Predictions of a model fitted to DFT for materials that may not exist (not simulated directly).

At the ML-r2SCAN level, a (130) slab of AlZr₃N₅ (Cmcm, orthorhombic) shows an ionization potential of 4.0 eV.